Wherever a method is named below, the value is a machine-learned estimate of what it would give, not a calculation or measurement. Some random noise has been added.

When Ta_i-F_O in cuprite Cu2O is treated with ML-HSE06, the binding energy of the complex (isolated defects minus complex) for neutral pair from neutral constituents is about 0.99 eV.
Applied to Ba on Ti's site next to interstitial Na in rutile TiO2 (P42/mnm), ML-HSE06 gives the complex binding energy (neutral defects, energy released on pairing) as about 3.93 eV.
ML-HSE06 puts the E_bind (neutral defects, > 0 is attractive) for an As–Bi defect pair (As_{Ga}–Bi_{Zn}) in ZnGaInO₄ (P2/m, an ordered alloy) at 1.1 eV.
Entry for F on As's site next to interstitial Cr in cubic BAs (F-43m): ML-HSE06 association energy for neutral defects (positive = bound) = 1.97 eV.
The ML-HSE06 result for the pairing energy (positive means attraction) for neutral defects of the antimony–gold complex (Sb_As–Au_i) in zinc-blende gallium monoarsenide (F-43m) is about 0.2 eV.
Evaluating the pair binding energy (neutral defects, positive = bound) for Sb on N's site next to Si on Ga's site in wurtzite GaN (P63mc) with ML-HSE06 gives about 0.1 eV.
System: a Cd_{In}-Au_{i} pair in InGaZnO4 (indium gallium zinc oxide) (P2/m, compositionally ordered alloy); functional: ML-HSE06; complex binding energy (neutral pair from neutral constituents, isolated defects minus complex): 1.48 eV.
If you need the complex binding energy (neutral pair from neutral constituents, > 0 is attractive) for an Al interstitial adjacent to Pd incorporated on the Al sublattice in rhombohedral LaAlO3, ML-HSE06 gives 5.75 eV.
The ML-HSE06 data give the E$_{b}$ (neutral pair from neutral constituents, positive means attraction) for a Sb-for-Zn substitution complexed with a Se-for-Te substitution in cubic zinc telluride (F$\bar{4}$3m) as about 0.5 eV.
We consider a complex of C at the N position and S at the N position in boron nitride (F-43m), for which the ML-HSE06 complex binding energy (> 0 is attractive) for neutral defects is about 4.4 eV.
The ML-HSE06 binding energy E_b (energy cost of separating the pair) for neutral pair from neutral constituents for the complex formed by Y-site Si and O-site Si in cubic Y2O3 is about 3.8 eV.
Within ML-HSE06, the binding energy (positive if they attract) (between neutral defects) for a nearest-neighbor Mn$_\text{i}$–Ni$_\text{Zn}$ pair in OZn comes to about 2.8 eV.
The ML-HSE06 association energy (neutral defects, positive means attraction) for O on N's site next to interstitial Zr in wurtzite GaN (P63mc) is about 0.52 eV.
For a bismuth atom occupying an oxygen lattice site next to an iron atom occupying a germanium lattice site in α-quartz GeO₂ (P3₁21), the E_bind (neutral defects, > 0 is attractive) at the ML-HSE06 level of theory is 1.8 eV.
If you need the binding energy of the complex for neutral defects (positive if bound) for the S vacancy complexed with Si substituting for W in tungstenite (WS2) (P6_3/mmc, No. 194), ML-HSE06 gives 1.7 eV.
The ML-HSE06 result for the complex binding energy (energy released on pairing) for neutral pair from neutral constituents of a pair made of the Mo interstitial and a N-on-O substitution in beta-gallia (C2/m) is 3.8 eV.
